Machine-learning estimates, not calculations

## monoclinic ZrO2 (P21/c), first-neighbour pair formed by N on the O sublattice and one Sn atom in place of a host Zr atom
estimated HSE06 results
remark: shallow levels aren't counted
thermodynamic +2/-1 level above the valence band: 1.87 eV

## wurtzite BeO, N_O-Cl_i pair
ML-HSE06 results
remark: shallow levels aren't counted
transition level above valence band (+1/0): 1.89 eV

## zinc-blende SiGe (No. 216), complex formed by a substitutional arsenic impurity at the germanium site and vanadium at an interstitial site, atomically ordered alloy
ML-HSE06 results
remark: shallow levels aren't counted
(+1/0) defect level above the top of the valence band: 0.84 eV

## ferroelectric orthorhombic HfO2, Nb on the Hf sublattice with Al on the Hf sublattice as its nearest neighbour
ML-HSE06 results
remark: shallow levels aren't counted
transition level above valence band (+2/+1): 0.39 eV

## wurtzite AlN, substitutional B on the Al sublattice paired with a Na_i interstitial
surrogate HSE06 results
remark: shallow levels aren't counted
transition level above valence band (+1/-1): 5.2 eV

## theta-Al2O3, P on O's site next to P on O's site
surrogate HSE06 results
remark: shallow levels aren't counted
(+4/+3) level measured from the valence band maximum: 0.62 eV

## C (Fd-3m), complex of the Be-on-C substitution and substitutional Ti on the C site at nearest-neighbour separation
ML-estimated HSE06 results
remark: shallow levels aren't counted
+1/0 level, VBM-referenced: 0.99 eV

## orthorhombic Si2N2O, S_N-Si_N complex
ML-predicted HSE06 results
remark: shallow levels aren't counted
location of ε(0/-2) above the valence band edge: 5.45 eV

## silicon, first-neighbour pair formed by substitutional Ag on the Si site and one Sc atom in place of a host Si atom
estimated HSE06 results
remark: shallow levels aren't counted
transition level above valence band (0/-1): 0.79 eV

## rhombohedral LaAlO3 (R-3c), C_O-Mn_La complex
ML-predicted HSE06 results
remark: shallow levels aren't counted
transition level for -2/-3 relative to the VBM: 3.8 eV

## c-In2O3, Na occupying one In site and the C-on-In substitution on neighbouring sites
ML-HSE06 results
remark: shallow levels aren't counted
thermodynamic +2/+1 level above the valence band: 0.35 eV

## β-Si3N4, Ca atom occupying a Si site next to substitutional Y on the Si sublattice
surrogate HSE06 results
remark: shallow levels aren't counted
+2/+1 level relative to the VBM: 0.04 eV

## quartz-type GeO2, first-neighbour pair formed by F at an interstitial site and the K interstitial
ML-predicted HSE06 results
remark: shallow levels aren't counted
ε(+2/+1) above the valence band maximum: 0.02 eV

## bulk hexagonal BN, nearest-neighbor pair of N replacing a B atom and Lu on the B site
estimated HSE06 results
remark: shallow levels aren't counted
ε(+1/0) referenced to the valence band edge: 2.14 eV

## fluorite CaF2, complex of an extra H atom between lattice sites and one K atom in an interstitial position at nearest-neighbour separation
ML-predicted HSE06 results
remark: shallow levels aren't counted
transition level above valence band (+2/0): 5.49 eV

## 3C-SiC (F-43m), Ag_C-V_C pair
estimated HSE06 results
remark: shallow levels aren't counted
ε(+1/0) referenced to the valence band edge: 1.22 eV

## HfSiO4 (I41/amd), Te occupying one O site next to the Ge_Si substitutional defect
surrogate HSE06 results
remark: shallow levels aren't counted
+3/+2 level, VBM-referenced: 0.85 eV

## bixbyite Y2O3, Ge on Y's site next to Mg on Y's site
ML-HSE06 results
remark: shallow levels aren't counted
location of ε(-3/-4) above the valence band edge: 5.56 eV

## litharge-type SnO, first-neighbour pair formed by the Ta_Sn substitutional defect and the W-on-Sn substitution
ML-estimated HSE06 results
remark: shallow levels aren't counted
location of ε(+3/+1) above the valence band edge: 0.25 eV

## diamond-cubic Ge (Fd-3m), Ge vacancy next to a N atom at an interstitial site
estimated HSE06 results
remark: shallow levels aren't counted
E(-1/-2) − E_VBM: 0.64 eV

## ceria (CeO2), Al at a site normally held by Ce next to one B atom in place of a host Ce atom
ML-predicted HSE06 results
remark: shallow levels aren't counted
thermodynamic -2/-3 level above the valence band: 3.49 eV

## B4 ZnO, Ga on O's site next to Li on Zn's site
ML-HSE06 results
remark: shallow levels aren't counted
transition level above valence band (+4/+2): 0.46 eV

## α-quartz SiO2 (P3221), yttrium at a silicon site paired with a copper interstitial
ML-HSE06 results
remark: shallow levels aren't counted
thermodynamic 0/-2 level above the valence band: 6.7 eV

## antiferrodistortive SrTiO3, extra, interstitial cobalt atom beside silver substituting for strontium
ML-estimated HSE06 results
remark: shallow levels aren't counted
thermodynamic charge transition level (+3/+2) from the valence band: 0.52 eV